According to ML-r²SCAN+rVV10 with HSE06 band edges, tetragonal Cu$_2$ZnSnSe$_4$(100) on wurtz-stannite Cu$_2$HgSiS$_4$(110) has a valence offset (film less substrate) of 0.2 eV.
At the ML-r²SCAN+rVV10 with HSE06 band edges level, R-3m KDyS2(10-14) on P-4m2 AlGaAs2(112) [zincblende (110)] (remark: 4f levels left out) shows a valence offset (film less substrate) of -1.4 eV.
According to ML-r²SCAN+rVV10 with HSE06 band edges, hexagonal MgTe(10$\bar{1}$0) on monoclinic Zn$_2$V$_2$O$_7$(110) has a valence offset (film less substrate) of 2.6 eV.
According to ML-r²SCAN+rVV10 with HSE06 band edges, cubic CsPbBr$_3$(110) on cubic CeO$_2$(111) has a valence offset (film less substrate) of 2.4 eV.
According to ML-r²SCAN+rVV10 with HSE06 band edges, 2H-AgAlO$_2$(11$\bar{2}$0) on trigonal HfS$_2$(0001) has a valence offset (film less substrate) of 0.7 eV.
According to ML-r²SCAN+rVV10 with HSE06 band edges, P-4m2 InGaSb2(100) [zincblende (110)] on P63mc ZnO(11-20) has a valence offset (film less substrate) of 2.4 eV.
According to ML-r²SCAN+rVV10 with HSE06 band edges, P63mc InN(11-20) on R-3m Sb2Te3(0001) has a valence offset (film less substrate) of -0.9 eV.
According to ML-r²SCAN+rVV10 with HSE06 band edges, cubic SrF$_2$(110) on monoclinic TaON(111), lattice match 3 has a valence offset (film less substrate) of -3.0 eV.
According to ML-r²SCAN+rVV10 with HSE06 band edges, cubic NaF(100) on rhombohedral RbNdS$_2$(10$\bar{1}$1), lattice match 2 (remark: 4f levels left out) has a valence offset (film less substrate) of -3.2 eV.
According to ML-r²SCAN+rVV10 with HSE06 band edges, orthorhombic GeS(100) on cubic PbS(100) has a valence offset (film less substrate) of -0.5 eV.
At the ML-r²SCAN+rVV10 with HSE06 band edges level, tetragonal Ga$_2$Te$_5$(101) on tetragonal Zr$_3$GeO$_8$(001) shows a valence offset (film less substrate) of 3.5 eV.
According to ML-r²SCAN+rVV10 with HSE06 band edges, rhombohedral KErTe$_2$(0001) on trigonal CaMg$_2$Sb$_2$(0001), lattice match 2 (remark: 4f levels left out) has a valence offset (film less substrate) of 0.4 eV.
At the ML-r²SCAN+rVV10 with HSE06 band edges level, tetragonal YPO$_4$(100) on hexagonal CdS(11$\bar{2}$0) shows a valence offset (film less substrate) of -2.3 eV.
According to ML-r²SCAN+rVV10 with HSE06 band edges, tetragonal SnO$_2$(101) on cubic SrTiO$_3$(100) has a valence offset (film less substrate) of -0.5 eV.
According to ML-r²SCAN+rVV10 with HSE06 band edges, cubic MgSe(100) on rock-salt KI(110) has a valence offset (film less substrate) of 1.2 eV.
At the ML-r²SCAN+rVV10 with HSE06 band edges level, trigonal Ac$_2$O$_3$(0001) on tetragonal CuInSe$_2$(110) shows a valence offset (film less substrate) of -1.7 eV.
At the ML-r²SCAN+rVV10 with HSE06 band edges level, zinc-blende ZnTe(100) on γ-Li$_3$PO$_4$(101) shows a valence offset (film less substrate) of 3.6 eV.
According to ML-r²SCAN+rVV10 with HSE06 band edges, cubic ZnS(110) on stannite Cu$_2$CdGeTe$_4$(110) has a valence offset (film less substrate) of -1.4 eV.
At the ML-r²SCAN+rVV10 with HSE06 band edges level, orthorhombic LaYO$_3$(100) on rhombohedral ZrCl$_2$(0001) shows a valence offset (film less substrate) of -1.8 eV.
According to ML-r²SCAN+rVV10 with HSE06 band edges, palmierite-type Ba$_3$P$_2$O$_8$(0001) on tetragonal AgAlS$_2$(110) has a valence offset (film less substrate) of 0.8 eV.
According to ML-r²SCAN+rVV10 with HSE06 band edges, α-BiNbO$_4$(010) on monoclinic ScAl$_3$N$_4$(010) [wurtzite (11-20)] has a valence offset (film less substrate) of -1.3 eV.
According to ML-r²SCAN+rVV10 with HSE06 band edges, trigonal MgO$_2$H$_2$(0001) on α-BiNbO$_4$(010) has a valence offset (film less substrate) of -0.9 eV.
At the ML-r²SCAN+rVV10 with HSE06 band edges level, orthorhombic YCuS$_2$(100) on fluorite ThO$_2$(111) shows a valence offset (film less substrate) of 2.1 eV.
At the ML-r²SCAN+rVV10 with HSE06 band edges level, the cubic cadmium sulfide (111)B/RbLaS₂(0001) heterojunction, fit 3 shows a valence offset (film less substrate) of 0.4 eV.